Estimates for ideal, clean interfaces

## P-6m2 WN(10-10) grown on I-43d Y2C3(100)
ML-estimated r2SCAN+rVV10 results
ideal work of separation (W_sep): 2.2 J m⁻²

## P41212 Ti5Si4(001) grown on Pnma PbCl2(100)
ML-estimated r2SCAN+rVV10 results
remark: this method failed a lab check: work of separation
ideal work of separation (W_sep): 1.6 J m⁻²

## Cmcm Pd3Te2(110) grown on Fm-3m CeO2(111)
ML-estimated r2SCAN+rVV10 results
remark: this method failed a lab check: work of separation
ideal work of separation (W_sep): 0.8 J m⁻²

## Pm-3n Mo3Ge(100) grown on R3m InSe(0001)
ML-estimated r2SCAN+rVV10 results
remark: this method failed a lab check: work of separation
ideal work of separation (W_sep): 1.7 J m⁻²

## Fm-3m YSe(100) on Pnma ZrPtGe(001)
ML-estimated r2SCAN+rVV10 results
ideal work of separation (W_sep): 2.1 J m⁻²

## Cmce CoGe2(110) grown on P-6m2 NbN(10-12)
ML-estimated r2SCAN+rVV10 results
ideal work of separation (W_sep): 4.1 J m⁻²

## P4/mbm KAlF4(001) grown on Fm-3m K2SnCl6(100)
ML-estimated r2SCAN+rVV10 results
ideal work of separation (W_sep): 0.2 J m⁻²

## Cmcm YSi(111) grown on P6/mmm YSi2(10-10)
ML-estimated r2SCAN+rVV10 results
ideal work of separation (W_sep): 1.9 J m⁻²

## Be(0001) deposited on W5Si3(101) (W5Si3 structure)
ML-estimated r2SCAN+rVV10 results
remark: this method has passed no lab check, and failed one on pairs that react
separation work: 3.4 J m⁻²

## Pm-3m FeNi3(100) grown on P-6m2 WC(11-20)
ML-estimated r2SCAN+rVV10 results
ideal work of separation (W_sep): 5 J m⁻²

## I4/mcm Mo2B(211) grown on F-43m LiAlSi(110)
ML-estimated r2SCAN+rVV10 results
remark: this method failed a lab check: work of separation
ideal work of separation (W_sep): 2.9 J m⁻²

## RuAl(110) deposited on O-terminated PtCoO2(01−11) (delafossite structure)
ML-estimated r2SCAN+rVV10 results
remark: this method has passed no lab check, and failed one on pairs that react
separation work: 2.9 J m⁻²

## R-3m SnSb2Te4(0001) grown on R-3m RbPrSe2(0001)
ML-estimated r2SCAN+rVV10 results
ideal work of separation (W_sep): 0.3 J m⁻²

## Fm-3m Li2O(111) on Fm-3m KI(100)
ML-estimated r2SCAN+rVV10 results
ideal work of separation (W_sep): 0.2 J m⁻²

## Cmc21 Bi2SiO5(110) on Pm-3m K3OI(100)
ML-estimated r2SCAN+rVV10 results
ideal work of separation (W_sep): 1.3 J m⁻²

## Pt(111) deposited on NaCl(110) (rock salt structure)
ML-estimated r2SCAN+rVV10 results
remark: this method failed a lab check: a work of adhesion's change between two substrates
separation work: 0.7 J m⁻²

## Pm-3m HoRh(111) grown on Cmcm YGe(001)
ML-estimated r2SCAN+rVV10 results
ideal work of separation (W_sep): 2.7 J m⁻²

## Fm-3m BaO(100) grown on Pm-3m CsCl(110)
ML-estimated r2SCAN+rVV10 results
ideal work of separation (W_sep): 0.4 J m⁻²

## P-3m1 Mg3Sb2(10-11) grown on P63/mmc SrAgP(10-10)
ML-estimated r2SCAN+rVV10 results
ideal work of separation (W_sep): 0.9 J m⁻²

## P-3m1 SrZn2As2(0001) grown on R-3m RbYS2(0001)
ML-estimated r2SCAN+rVV10 results
ideal work of separation (W_sep): 0.3 J m⁻²

## Hf(0001) deposited on W2B(101) (CuAl2 structure)
ML-estimated r2SCAN+rVV10 results
remark: this method has passed no lab check, and failed one on pairs that react
separation work: 5.3 J m⁻²

## P63/mmc Er(10-11) grown on Fm-3m DyH2(110)
ML-estimated r2SCAN+rVV10 results
ideal work of separation (W_sep): 1.8 J m⁻²

## Pm-3m HoMg(110) grown on Fm-3m SrF2(111)
ML-estimated r2SCAN+rVV10 results
remark: this method failed a lab check: work of separation
ideal work of separation (W_sep): 0.6 J m⁻²

## Fd-3m Y2Ti2O7(110) grown on Ama2 Sr2SnS4(100)
ML-estimated r2SCAN+rVV10 results
ideal work of separation (W_sep): 0.8 J m⁻²

## I-42m Cu2ZnSiTe4(110) grown on P4/nmm BiOF(001)
ML-estimated r2SCAN+rVV10 results
ideal work of separation (W_sep): 0.3 J m⁻²

## P-62m Pd2Si(11-21) grown on P63/mmc Ta4AlC3(0001)
ML-estimated r2SCAN+rVV10 results
ideal work of separation (W_sep): 4 J m⁻²

## I4/mmm SrGa4(112) grown on P42/mnm RuO2(110)
ML-estimated r2SCAN+rVV10 results
ideal work of separation (W_sep): 2.5 J m⁻²

## Fm-3m Cu(111) on Cmcm ScGe2(010)
ML-estimated r2SCAN+rVV10 results
ideal work of separation (W_sep): 2.7 J m⁻²

## Pm-3m SmRh(100) on P42/mnm TaO2(100)
ML-estimated r2SCAN+rVV10 results
ideal work of separation (W_sep): 2.3 J m⁻²

## P6/mmm BaAg5(0001) grown on R-3c TeO3(0001)
ML-estimated r2SCAN+rVV10 results
remark: this method failed a lab check: work of separation
ideal work of separation (W_sep): 3.5 J m⁻²

## Fm-3m LiI(111) grown on I222 Ag2BaSnS4(100)
ML-estimated r2SCAN+rVV10 results
ideal work of separation (W_sep): 0.5 J m⁻²

## Pm-3m YMg(110) grown on Pnma GdGaO3(100)
ML-estimated r2SCAN+rVV10 results
remark: this method failed a lab check: work of separation
ideal work of separation (W_sep): 2.5 J m⁻²